Fe-Ru-Ga compound Fe$_{5}$Ru$_{6}$Ga (Immm), (012) surface plane
functional: ML-DFT (r2SCAN)
surface energy: 2.64 J/m2

Zr7GeO16 (Pc), (10-1) surface
functional: ML-DFT (r2SCAN)
surface energy: 1.38 J/m2

SrAgTiTaO$_{6}$(02$\bar{2}$1) surface (R3)
functional: ML-DFT (r2SCAN)
surface energy: 1.13 J/m2

K2GdInTe4 (Cm), (010) surface
functional: ML-r²SCAN+rVV10
surface energy: 0.46 J/m2

Li$_{3}$AlS$_{2}$ (lithium aluminum sulfide) (P$\bar{3}$m1), (10$\bar{1}$1) surface plane
functional: ML-DFT (r2SCAN)
surface energy: 0.38 J/m2

Pd-Ag compound PdAg$_{4}$ (I4/mmm), (112) surface plane
functional: ML-DFT (r2SCAN)
surface energy: 1.06 J/m2

KGaSe$_{2}$ (potassium gallium selenide) (I$\bar{4}$2d), (100) surface plane
functional: ML-DFT (r2SCAN)
surface energy: 0.37 J/m2

strontium disulfide(0001) surface (P6$_{3}$/mmc)
functional: ML-r²SCAN+rVV10
surface energy: 0.23 J/m2

Ru-Be compound RuBe$_{2}$ (P6$_{3}$/mmc), (0001) surface plane
functional: ML-DFT (r2SCAN)
surface energy: 2.52 J/m2

Sr-Ca-Ni-Ir compound SrCa$_{2}$Ni$_{3}$Ir$_{3}$ (C2/m), (001) surface plane
functional: ML-DFT (r2SCAN)
surface energy: 0.96 J/m2

Sr$_{2}$Co$_{3}$O$_{8}$ (strontium cobalt oxide) (R$\bar{3}$m), (0001) surface plane
functional: ML-DFT (r2SCAN)
surface energy: 0.91 J/m2

Mg3Ag4Zn (P4/mmm), (100) surface
functional: ML-DFT (r2SCAN)
surface energy: 1.09 J/m2

Ti-Sc compound TiSc$_{3}$ (I4/mmm), (103) surface plane
functional: ML-DFT (LDA)
surface energy: 1.47 J/m2

Mg$_{2}$PdSb (magnesium palladium antimonide) (P2$_{1}$/m), (10$\bar{1}$) surface plane
functional: ML-DFT (r2SCAN)
surface energy: 0.66 J/m2

Zn2CdGe3Se7 (P1), (3-11) surface
functional: ML-DFT (r2SCAN)
surface energy: 0.32 J/m2

Ba2SnP2 (P21/c), (011) surface
functional: ML-r²SCAN+rVV10
surface energy: 0.63 J/m2

TlSiTe$_{2}$(110) surface (I4/mcm)
functional: ML-r²SCAN+rVV10
surface energy: 0.25 J/m2

CuMg$_{2}$Mo$_{3}$O$_{12}$ (copper magnesium molybdenum oxide) (R$\bar{3}$c), (11$\bar{2}$6) surface plane
functional: ML-DFT (r2SCAN)
surface energy: 0.49 J/m2

ZrCoIr$_{2}$Pd$_{2}$Rh(10$\bar{1}$0) surface (P6$_{3}$/mmc)
functional: ML-DFT (r2SCAN)
surface energy: 2.10 J/m2

TiMn$_{3}$RuP$_{4}$ (titanium manganese ruthenium phosphide) (P$\bar{1}$), (100) surface plane
functional: ML-r²SCAN+rVV10
surface energy: 1.52 J/m2

Mg$_{16}$Be$_{16}$OTe$_{31}$(152) surface (Imm2)
functional: ML-DFT (r2SCAN)
surface energy: 0.40 J/m2

Rb$_{2}$CaPdO$_{4}$ (rubidium calcium palladium oxide) (I$\bar{4}$), (301) surface plane
functional: ML-DFT (r2SCAN)
surface energy: 0.52 J/m2

Bi$_{2}$GeTe$_{4}$(0001) surface (R$\bar{3}$m)
functional: ML-r²SCAN+rVV10
surface energy: 0.16 J/m2

Mg-Fe-Rh compound Mg$_{5}$FeRh$_{6}$ (P4/mmm), (211) surface plane
functional: ML-DFT (r2SCAN)
surface energy: 1.91 J/m2